Estimated by a model fitted to DFT

When the C_O-Fe_Al pair in alpha-Al2O3 (R-3c) is calculated with ML-HSE06, the binding energy (positive if they attract) (C_O(-2) + Fe_Al(-1) → C_O–Fe_Al(-3)) is -0.31 eV.
When Ge at a Be site paired with Ge replacing a Be atom in wurtzite BeO (P63mc) is calculated with estimated HSE06, the binding energy for Ge_Be(+2) + Ge_Be(+2) → Ge_Be–Ge_Be(+4) is -2.96 eV.
We ran estimated HSE06 on a single Se atom replacing O next to Ti occupying one Hf site in monoclinic HfO2 (remark: shallow levels aren't counted) and found that its transition level above valence band (-1/-2) is 5.22 eV.
We ran surrogate r2SCAN on substitutional Ge on the B sublattice diffusing with a B vacancy, q = +2 in BAs (zinc-blende) and found that its rate-limiting migration barrier is 4.14 eV.
When interstitially diffusing W, q = +6 in bixbyite In2O3 is calculated with ML-estimated HSE06, the activation energy for migration is 1.72 eV.
We ran ML-HSE06 on a complex of C at an interstitial site and interstitial N at nearest-neighbour separation in zircon (ZrSiO4) and found that its binding energy (positive if they attract) (between neutral defects) is 2.91 eV.
We ran ML-estimated HSE06 on the nearest-neighbour pair of a single F interstitial and Te on the O sublattice in baddeleyite (ZrO2) and found that its binding energy with pair and constituents neutral is 1.64 eV.
When Bi migration by the interstitial mechanism in InGaZnO4 (P2/m) (ordered crystalline, charge +1) is calculated with estimated r2SCAN, the migration barrier is 0.9 eV.